Machine-learning estimates, not calculations

zinc-blende ZnS, C on S's site next to Mo on Zn's site by ML-predicted HSE06 (remark: shallow levels aren't counted) -> -1/-2 thermodynamic level below the CBM 0.29 eV